ML-r2SCAN predicts that Os2VSi (Fmm2) has a second-order elastic constant C12 of 206 GPa.
ML-r2SCAN predicts that Ba2In2Sn3 (C2/m, no. 12) has a second-order elastic constant C12 of 25 GPa.
ML-r2SCAN gives CoS5Sc6 (C2/m, no. 12) a second-order elastic constant C12 of 53 GPa.
ML-r2SCAN predicts that Mg5Rh2W (Fmmm, no. 69) has a second-order elastic constant C12 of 68 GPa.
ML-r2SCAN gives NbOs2 (Pma2) a second-order elastic constant C12 of 214 GPa.
ML-r2SCAN gives Fe3PdRuSb6V9 (P-4m2, no. 115) a second-order elastic constant C12 of 61 GPa.
ML-r2SCAN+U gives Mo5NpO16 (P2, no. 3) a second-order elastic constant C12 of 56 GPa.
ML-r2SCAN predicts that MgSc2N (R-3m) has a second-order elastic constant C12 of 44 GPa.
ML-r2SCAN+rVV10 predicts that As2CdGe2 (C2/m, no. 12) has a second-order elastic constant C12 of 35 GPa.
ML-r2SCAN predicts that IrB2 (Cmce) has a second-order elastic constant C12 of 204 GPa.
ML-r2SCAN+rVV10 predicts that AgSn3Te4 (Cmmm) has a second-order elastic constant C12 of 28 GPa.
ML-r2SCAN predicts that AuCuSc2 (P4/mmm, no. 123) has a second-order elastic constant C12 of 83 GPa.
ML-r2SCAN predicts that CoFeSc (Imma, no. 74) has a second-order elastic constant C12 of 73 GPa.
ML-r2SCAN gives HfZrZnIn (Pmmm) a second-order elastic constant C12 of 88 GPa.
ML-r2SCAN gives Al5Ca5NiSr4 (Amm2, no. 38) a second-order elastic constant C12 of 18 GPa.
ML-r2SCAN predicts that CaHfTeO6 (P-31c) has a second-order elastic constant C12 of 119 GPa.
ML-r2SCAN gives YV2Co2 (I4/mmm) a second-order elastic constant C12 of 105 GPa.
ML-r2SCAN+U predicts that CoO6SbTi (P-1, no. 2) has a second-order elastic constant C12 of 154 GPa.
ML-r2SCAN gives C2Mg2O10PtSr2 (Cmce, no. 64) a second-order elastic constant C12 of 64 GPa.
ML-r2SCAN gives Al2BaMgP (I-4m2, no. 119) a second-order elastic constant C12 of 28 GPa.
ML-r2SCAN predicts that IrRuSn2Sr (P4/nmm, no. 129) has a second-order elastic constant C12 of 78 GPa.
ML-r2SCAN gives NbV3BiW6 (C2/m) a second-order elastic constant C12 of 142 GPa.
ML-r2SCAN+rVV10 predicts that S3TaV (C2/m, no. 12) has a second-order elastic constant C12 of 28 GPa.
ML-r2SCAN gives ZnRuAl2 (P4/mmm) a second-order elastic constant C12 of 118 GPa.